# Approximate values from a learned model for possibly hypothetical materials (not simulated directly)

When C10H8AgCuN5O8 (P-1) is calculated with ML-HSE06 hybrid DFT, the estimated electronic band gap is 3.40 eV.
When MoGe3P5 (P-1) is calculated with ML-HSE06 hybrid DFT, the estimated electronic band gap is 0.47 eV.
We ran ML-HSE06 hybrid DFT on Pd3Sb (P6_3/mmc) and found that its estimated electronic band gap is 0.00 eV.
When Au3Si5P6 (I-43m) is calculated with ML-HSE06 hybrid DFT, the estimated electronic band gap is 1.10 eV.
We ran ML-HSE06 hybrid DFT on YBa2SbO6 (Fm-3m) and found that its estimated electronic band gap is 5.80 eV.
When Co2YCa3O8 (Pm) is calculated with ML-HSE06 hybrid DFT, the estimated electronic band gap is 0.15 eV.
When AgB5TeS7 (P-3m1) is calculated with ML-HSE06 hybrid DFT, the estimated electronic band gap is 1.79 eV.
We ran ML-HSE06 hybrid DFT on In3ScS6 (I4_1/amd) and found that its estimated electronic band gap is 1.92 eV.
We ran ML-GW (G0W0 from HSE06) on Al2NiPSe2 (R3m) and found that its estimated electronic band gap is 1.13 eV.
When CrInBr6 (C2) is calculated with ML-HSE06 hybrid DFT, the estimated electronic band gap is 3.08 eV.
When TiV2SiBi2O12 (P-6c2) is calculated with ML-G0W0 with spin-orbit coupling, the estimated electronic band gap is 3.47 eV.
We ran ML-HSE06 hybrid DFT on SnAl2O (P6_3/mmc) and found that its estimated electronic band gap is 0.00 eV.
We ran ML-HSE06 hybrid DFT on Sc6CoSe2 (P-62m) and found that its estimated electronic band gap is 0.00 eV.
We ran ML-DD-r2SCANH on Pd10H17 (P-1) and found that its estimated electronic band gap is 0.49 eV.
We ran ML-HSE06 hybrid DFT on SnSiO3 (C2/c) and found that its estimated electronic band gap is 3.40 eV.
We ran ML-HSE06 hybrid DFT on LaInGeS4 (P21) and found that its estimated electronic band gap is 2.14 eV.